# Properties predicted by machine learning for known or invented materials

Task: estimate the ML-r2SCAN+rVV10 with HSE06 band edges result for Pm-3m SrZrO3(100) on 4H SiC(11-20).
Answer: valence band offset E$_v$(SrZrO$_3$) − E$_v$(SiC) -2.42 eV

Task: estimate the ML-r2SCAN+rVV10 with HSE06 band edges result for rhombohedral TlBiTe$_2$(10$\bar{1}$4)/Rb$_2$SeCl$_6$(110) (Fm$\bar{3}$m).
Answer: valence band offset E$_v$(TlBiTe$_2$) − E$_v$(Rb$_2$SeCl$_6$) 2.55 eV

Task: estimate the ML-r2SCAN+rVV10 with HSE06 band edges result for stannite-type Cu$_2$CdGeTe$_4$(001)/hexagonal WSe$_2$(0001).
Answer: valence band offset E$_v$(Cu$_2$CdGeTe$_4$) − E$_v$(WSe$_2$) 0.59 eV

Q: What does ML-r2SCAN+rVV10 with HSE06 band edges give for trigonal SrMg$_2$N$_2$(0001)/cubic BaSnO$_3$(100), lattice match 3?
A: The valence band offset E$_v$(SrMg$_2$N$_2$) − E$_v$(BaSnO$_3$) is 2.07 eV.

Q: What does ML-r2SCAN+rVV10 with HSE06 band edges give for monoclinic LaNbO$_4$(22$\bar{1}$)/rhombohedral GeSb$_2$Te$_4$(0001)?
A: The valence band offset E$_v$(LaNbO$_4$) − E$_v$(GeSb$_2$Te$_4$) is -3.08 eV.

Task: estimate the ML-r2SCAN+rVV10 with HSE06 band edges result for orthorhombic CaSnO$_3$(100)/hexagonal CuI(10$\bar{1}$0).
Answer: valence band offset E$_v$(CaSnO$_3$) − E$_v$(CuI) -2.85 eV

Q: What does ML-r2SCAN+rVV10 with HSE06 band edges give for R-3m TlSbTe2(10-14) on P63/mmc InGaO3(0001)?
A: The valence band offset E$_v$(TlSbTe$_2$) − E$_v$(InGaO$_3$) is 3.39 eV.

Q: What does ML-r2SCAN+rVV10 with HSE06 band edges give for monoclinic ScTaO$_4$(110)/cubic SrSe(100)?
A: The valence band offset E$_v$(ScTaO$_4$) − E$_v$(SrSe) is -2.92 eV.

Task: estimate the ML-r2SCAN+rVV10 with HSE06 band edges result for orthorhombic YF$_3$(010)/cubic SiC$_2$N$_4$(110).
Answer: valence band offset E$_v$(YF$_3$) − E$_v$(SiC$_2$N$_4$) -3.36 eV

Q: What does ML-r2SCAN+rVV10 with HSE06 band edges give for F-43m BAs(111)B on P63/mmc Li3As(0001)?
A: The valence band offset E$_v$(BAs) − E$_v$(Li$_3$As) is 0.72 eV.

Task: estimate the ML-r2SCAN+rVV10 with HSE06 band edges result for Fm-3m CaF2(110) on C2/c SrAl4O7(100).
Answer: valence band offset E$_v$(CaF$_2$) − E$_v$(SrAl$_4$O$_7$) -2.60 eV

Q: What does ML-r2SCAN+rVV10 with HSE06 band edges give for cubic Ba$_2$MgWO$_6$(110)/cubic BP(110)?
A: The valence band offset E$_v$(Ba$_2$MgWO$_6$) − E$_v$(BP) is -3.00 eV.

Q: What does ML-r2SCAN+rVV10 with HSE06 band edges give for C2/c Nb2O5(100) on Pnma SrCaSi(001)?
A: The valence band offset E$_v$(Nb$_2$O$_5$) − E$_v$(SrCaSi) is -3.66 eV.

Task: estimate the ML-r2SCAN+rVV10 with HSE06 band edges result for tetragonal GeO$_2$(110)/orthorhombic MgSiN$_2$(010).
Answer: valence band offset E$_v$(GeO$_2$) − E$_v$(MgSiN$_2$) -1.27 eV

Q: What does ML-r2SCAN+rVV10 with HSE06 band edges give for cubic InP(100)/rhombohedral RbTmS$_2$(0001), lattice match 2 (remark: 4f levels left out)?
A: The valence band offset E$_v$(InP) − E$_v$(RbTmS$_2$) is -0.42 eV.

Task: estimate the ML-r2SCAN+rVV10 with HSE06 band edges result for tetragonal AgYTe$_2$(001)/MgP$_2$(100) (P2$_1$/c).
Answer: valence band offset E$_v$(AgYTe$_2$) − E$_v$(MgP$_2$) 0.05 eV

Q: What does ML-r2SCAN+rVV10 with HSE06 band edges give for corundum-type Cr$_2$O$_3$(01$\bar{1}$2)/zircon-type ZrSiO$_4$(100)?
A: The valence band offset E$_v$(Cr$_2$O$_3$) − E$_v$(ZrSiO$_4$) is 1.50 eV.

Task: estimate the ML-r2SCAN+rVV10 with HSE06 band edges result for cubic Si(110)/tetragonal BaTe$_3$(001), lattice match 2.
Answer: valence band offset E$_v$(Si) − E$_v$(BaTe$_3$) 0.43 eV

Task: estimate the ML-r2SCAN+rVV10 with HSE06 band edges result for trigonal MgCl$_2$(0001)/InSe(0001) (P$\bar{6}$m2).
Answer: valence band offset E$_v$(MgCl$_2$) − E$_v$(InSe) -3.36 eV

Task: estimate the ML-r2SCAN+rVV10 with HSE06 band edges result for tetragonal Ba$_3$TiS$_5$(001)/trigonal CaZn$_2$As$_2$(10$\bar{1}$1).
Answer: valence band offset E$_v$(Ba$_3$TiS$_5$) − E$_v$(CaZn$_2$As$_2$) -1.14 eV

Q: What does ML-r2SCAN+rVV10 with HSE06 band edges give for P-421m BaSe3(101) on R-3 MgTiO3(01-12)?
A: The valence band offset E$_v$(BaSe$_3$) − E$_v$(MgTiO$_3$) is 2.56 eV.

Task: estimate the ML-r2SCAN+rVV10 with HSE06 band edges result for cubic SiC$_2$N$_4$(100)/cubic CsH(110), lattice match 2.
Answer: valence band offset E$_v$(SiC$_2$N$_4$) − E$_v$(CsH) -2.27 eV

Task: estimate the ML-r2SCAN+rVV10 with HSE06 band edges result for tetragonal LaOCl(001)/orthorhombic SiSe$_2$(010).
Answer: valence band offset E$_v$(LaOCl) − E$_v$(SiSe$_2$) -1.52 eV

Q: What does ML-r2SCAN+rVV10 with HSE06 band edges give for cubic PtP$_2$(100)/antifluorite K$_2$Te(110), lattice match 2?
A: The valence band offset E$_v$(PtP$_2$) − E$_v$(K$_2$Te) is 0.86 eV.

Task: estimate the ML-r2SCAN+rVV10 with HSE06 band edges result for monoclinic BiO$_2$(111)/layered LiNbO$_2$(0001).
Answer: valence band offset E$_v$(BiO$_2$) − E$_v$(LiNbO$_2$) -2.02 eV

Q: What does ML-r2SCAN+rVV10 with HSE06 band edges give for antifluorite Be$_2$C(111)/tetragonal Sr$_4$As$_2$O(001)?
A: The valence band offset E$_v$(Be$_2$C) − E$_v$(Sr$_4$As$_2$O) is 0.64 eV.

Q: What does ML-r2SCAN+rVV10 with HSE06 band edges give for hexagonal BN(0001)/sulvanite-type Cu$_3$TaTe$_4$(100)?
A: The valence band offset E$_v$(BN) − E$_v$(Cu$_3$TaTe$_4$) is -2.26 eV.

Task: estimate the ML-r2SCAN+rVV10 with HSE06 band edges result for cubic BaS(100)/cubic SrN$_2$O$_6$(110).
Answer: valence band offset E$_v$(BaS) − E$_v$(SrN$_2$O$_6$) 3.94 eV

Q: What does ML-r2SCAN+rVV10 with HSE06 band edges give for orthorhombic Sr$_3$P$_4$(100)/tetragonal LaCuOSe(102)?
A: The valence band offset E$_v$(Sr$_3$P$_4$) − E$_v$(LaCuOSe) is 0.21 eV.

Q: What does ML-r2SCAN+rVV10 with HSE06 band edges give for R-3c Al2O3(01-12) on P6322 BaAl2O4(0001)?
A: The valence band offset E$_v$(Al$_2$O$_3$) − E$_v$(BaAl$_2$O$_4$) is 0.26 eV.

Task: estimate the ML-r2SCAN+rVV10 with HSE06 band edges result for F-43m TiNiSn(110) on F-43m ZnTe(110).
Answer: valence band offset E$_v$(TiNiSn) − E$_v$(ZnTe) 0.90 eV

Task: estimate the ML-r2SCAN+rVV10 with HSE06 band edges result for triclinic Te$_3$SeO$_8$(001)/4H-CdBr$_2$(0001) [4H polytype].
Answer: valence band offset E$_v$(Te$_3$SeO$_8$) − E$_v$(CdBr$_2$) 1.06 eV